Machine-learning estimates for known or invented materials (not simulated directly).

La$_7$Mn$_2$P$_3$S$_5$ (space group P3m1, trigonal); ML-r2SCAN meta-GGA; shear modulus 40.4 GPa
stack with a mixed oxide of gadolinium (75%) and dysprosium (25%) between amorphous SiO$_2$ and amorphous HfO$_2$; ML-r2SCAN meta-GGA (remark: a learned potential made the glass; this method failed a lab check; the HfO2 is largely crystalline); V$_{th}$ shift -0.432 V
ordered ZnSe$_{0.75}$S$_{0.25}$ (space group P$\bar{4}$3m, cubic), Zn vacancy diffusion, ion charge: 2, path: the easiest; ML-r²SCAN on a learned potential's paths; migration barrier E$_m$ 1.13 eV
MgPtCr4O8 (space group I-4m2); ML-r²SCAN+U (remark: without LO-TO splitting); maximum zone-center phonon frequency (no LO-TO splitting) 692 cm⁻¹
LaYIn$_2$ (space group P4/mmm, tetragonal); ML-r2SCAN meta-GGA; formation energy from the elements -0.62 eV/atom
K$_2$RaMnV$_2$O$_8$ (space group P$\bar{3}$m1, trigonal); ML-HSE06 hybrid DFT; clamped-ion dielectric permittivity ε(∞) 3.43
NbH$_2$/SiGe(110) Schottky junction; ML-r²SCAN with HSE06 band edges (remark: this method failed a lab check); n-type Schottky barrier 0.58 eV
(010)-oriented ZrGaSb$_2$ surface (space group Cmcm, orthorhombic); ML-r2SCAN meta-GGA; electron work function 4.66 eV
Ta$_9$Al$_8$Ge$_{10}$ (space group Pmm2, orthorhombic); ML-r2SCAN meta-GGA; formation energy from the elements -0.28 eV/atom
a-Al$_2$O$_3$/Mn$_3$Zr interface, with 2 interfacial O atoms per nm²; ML-r2SCAN meta-GGA (remark: a learned potential made the glass; this method failed a lab check); effective gate work function φ$_m$,eff 3.85 eV
(103)-oriented NaAg$_2$In$_5$ surface (space group Immm, orthorhombic); ML-r2SCAN meta-GGA; electron work function 3.89 eV
olivine-type Ca$_2$SiSe$_4$, Al-on-Si substitution; ML-DD-RSH-CAM (remark: further charges may be stable); (0/-) CTL above the VBM 0.98 eV
BaCdTiTe$_4$ (space group Pm, monoclinic); ML-r2SCAN meta-GGA; clamped-ion permittivity ε$_∞$ computed with the r2SCAN functional 9.3
amorphous Se71Al16Mg8La5 oxynitride with 6% N; an ML model of a learned potential; dens. 3.68 g/cc
Ta–Te–Ti–O glass (15.1 at.% Ta, 12.6 at.% Te, 3.1 at.% Ti and 69.2 at.% O); ML-r²SCAN+rVV10 (remark: a learned potential made the glass); formation energy relative to the pure elements -2.32 eV/atom
a-HfO$_2$/crystalline Ta$_3$BeN$_4$ interface; ML-r2SCAN meta-GGA (remark: a learned potential made the glass); W$_{sep}$ (unrelaxed) 1.72 J/m2
Y6Zn5Pt (space group Cmmm); ML-r2SCAN meta-GGA; formation energy from the elements -0.55 eV/atom
SrBiCuFeO5 (space group P4mm); ML-r²SCAN+U; effective mass of electrons 1.23 m_e
Cs$_2$Rb$_3$KF$_6$ (space group C2/m, monoclinic); ML-r2SCAN meta-GGA; estimated VBM–CBM gap 6.39 eV
RbNbH$_2$Cl$_8$ (space group P$\bar{1}$, triclinic); ML-r²SCAN+rVV10; estimated VBM–CBM gap 2.56 eV
C10H9ClN2O6 (space group P-1); ML-r²SCAN+rVV10; effective mass of electrons 7.8 m_e
YbAl$_2$Si$_2$O$_8$ (space group P$\bar{3}$c1, trigonal); ML-DFT (PBEsol); bulk modulus B$_0$ 103 GPa
τ-boride Ti$_2$Co$_{21}$B$_6$; ML-r2SCAN meta-GGA; electrical resistivity at 300 K 51 μΩ cm
GaSb/a-Ta$_{0.9}$Er$_{0.1}$O$_{2.4}$ interface; ML-r²SCAN with hybrid band edges (remark: a learned potential made the glass; this method failed a lab check; 4f levels left out); conduction band offset of Ta$_{0.9}$Er$_{0.1}$O$_{2.4}$ with respect to GaSb 1.38 eV
RbTlMnI$_4$ (space group P2$_1$/m, monoclinic); ML-r²SCAN+rVV10; formation energy from the elements -1.04 eV/atom
RbGaSe$_2$ (space group I$\bar{4}$2d, tetragonal); ML-r2SCAN meta-GGA; α$_V$/3 at 300 K 20.0 ppm/°C
GeSiTeSe glass (atomic ratio Ge:Si:Te:Se = 11:19:11:59); ML-r²SCAN with HSE06's shift (remark: a learned potential made the glass; this method failed a lab check); estimated Tauc bandgap E$_g$ 1.58 eV
Ba10AgGa5N12 (space group Cc), (20-1) surface; ML-r2SCAN meta-GGA; ionization potential 1.98 eV
ordered Cu$_2$In$_{0.5}$Ga$_{0.5}$ (space group C2/m, monoclinic); ML-r2SCAN meta-GGA; shear modulus 39.9 GPa
CsClO4 (space group P21/c); ML-PBE0; clamped-ion dielectric permittivity ε(∞) 2.13
Rb$_2$WS$_4$ (rubidium tetrathiotungstate) (space group Pnma, orthorhombic); ML-r²SCAN and r²SCAN+rVV10; static dielectric constant ε$_0$ 6.9
Li$_2$RaCr$_2$O$_8$ (space group R$\bar{3}$m, rhombohedral); ML-HSE06 hybrid DFT; clamped-ion dielectric permittivity ε(∞) 3.20